Estimated by a model fitted to DFT

Calculations on a vacancy on the Zr sublattice and La on the Zr sublattice on neighbouring sites in monoclinic ZrO2 in P21/c with surrogate HSE06 yield a binding energy with pair and constituents neutral of 1.32 eV.

Calculations on Cd on Hf's site next to N on O's site in monoclinic HfO2 with surrogate HSE06 yield a complex binding energy, Cd_Hf(-2) + N_O(+3) → Cd_Hf–N_O(+1) of 2.67 eV.

Calculations on the Te_C-C_i complex in 4H-SiC with estimated HSE06 (remark: shallow levels aren't counted) yield a position of the +2/0 level above the VBM of 1.29 eV.

Calculations on a Cd atom occupying a Ga site paired with an Y atom occupying a Ga site in wurtzite GaN in P63mc with ML-predicted HSE06 yield a binding energy for E_F pinned at the conduction band's bottom of 0.01 eV.

With ML-estimated HSE06, we obtain for Fe on the Y sublattice and a single Ti atom replacing Y on neighbouring sites in bixbyite Y2O3 (remark: shallow levels aren't counted) a 0/-1 level relative to the VBM of 4.01 eV.

Calculations on Ga replacing a Si atom paired with a Cl atom at an interstitial site in diamond cubic Si in Fd-3m with ML-estimated HSE06 yield a binding energy with pair and constituents neutral of 1.84 eV.

Calculations on tantalum at a boron site paired with a sodium atom at an interstitial site in bulk hexagonal BN with surrogate HSE06 yield an association energy for Ta_B(+2) + Na_i(+1) → Ta_B–Na_i(+3) of -0.97 eV.

Calculations on Hf on the Ga sublattice directly beside the I_O substitutional defect in β-Ga2O3 in C2/m with surrogate HSE06 (remark: shallow levels aren't counted) yield a transition level above valence band (+4/+3) of 0.32 eV.

Calculations on F on As's site next to Mg on B's site in zinc-blende BAs with ML-estimated HSE06 yield a binding energy associated with F_As(+1) + Mg_B(-1) → F_As–Mg_B(0) of 2.48 eV.

Calculations on interstitial Ge atoms, q = +2 in rhombohedral LaAlO3 with surrogate r2SCAN yield a migration enthalpy of 1.52 eV.

With ML-HSE06, we obtain for a single N atom replacing As with one Mn atom in an interstitial position as its nearest neighbour in ZB GaAs an energy released by the reaction N_As(0) + Mn_i(+1) → N_As–Mn_i(+1) of 0.38 eV.

Calculations on the Re_Zn-Ti_Zn pair in zinc-blende ZnSe with ML-estimated HSE06 (remark: shallow levels aren't counted) yield a location of ε(+3/+2) above the valence band edge of 0.57 eV.

With surrogate HSE06, we obtain for N on O's site next to Zn on Ga's site in InGaZnO4 in P2/m (an ordered alloy) a E_B (neutral) of 0.55 eV.

Calculations on a scandium atom occupying a silicon site beside substitutional carbon on the silicon sublattice in α-quartz SiO2 in P3221 with ML-predicted HSE06 yield a pair binding energy for a Fermi level at mid-gap of 0.73 eV.

With ML-HSE06, we obtain for the Si_O-Y_Ti complex in anatase (TiO2) a binding energy (positive if they attract) (between neutral defects) of 2.26 eV.

With surrogate r2SCAN, we obtain for Mn interstitial, q = +2 in C (diamond-cubic) a long-range migration barrier of 2.08 eV.